Task: estimate the ML-r2SCAN result for Sc₃NiPt₂ (space group P4/mmm).
Answer: hyperbolic window width 0.00 eV

Q: What does ML-r2SCAN give for Mg₆ZnGaNi₂Pd₄ (space group P4/mmm)?
A: The hyperbolic window width is 0.00 eV.

Task: estimate the ML-r2SCAN result for Ti₄OsGe₆Si (space group I4̄m2).
Answer: hyperbolic window width 0.00 eV

Q: What does ML-r2SCAN+rVV10 give for La₄YTe₇ (space group C2/m)?
A: The hyperbolic window width is 0.27 eV.

Task: estimate the ML-r2SCAN result for Ti₅Ag₂Ga (space group I4/mmm).
Answer: hyperbolic window width 0.00 eV

Q: What does ML-r2SCAN+rVV10 give for CaSnBi (space group Cm)?
A: The hyperbolic window width is 0.00 eV.

Q: What does ML-r2SCAN give for HfZnIn₂ (space group P4/mmm)?
A: The hyperbolic window width is 0.00 eV.

Task: estimate the ML-r2SCAN result for MnNiIn5 (space group P4/mmm).
Answer: hyperbolic window width 0.00 eV

Q: What does ML-r2SCAN give for B₂AuGa₃ (space group Pmm2)?
A: The hyperbolic window width is 0.11 eV.

Task: estimate the ML-r2SCAN result for Hf₃TaV₄Fe₄ (space group P3m1).
Answer: hyperbolic window width 0.00 eV

Q: What does ML-r2SCAN give for VNiRhIr (space group Pmmm)?
A: The hyperbolic window width is 0.00 eV.

Task: estimate the ML-r2SCAN result for TiRh₂Ni (space group P4/mmm).
Answer: hyperbolic window width 0.00 eV

Task: estimate the ML-r2SCAN result for HfRh₆Sn₅ (space group Amm2).
Answer: hyperbolic window width 0.00 eV

Q: What does ML-r2SCAN give for La₆PdSn₂ (space group P6̄2m)?
A: The hyperbolic window width is 0.00 eV.

Task: estimate the ML-r2SCAN result for Os₂RhB₂ (space group I4/mmm).
Answer: hyperbolic window width 0.12 eV

Task: estimate the ML-r2SCAN+rVV10 result for Bi₂PbTe (space group R3̄m).
Answer: hyperbolic window width 0.00 eV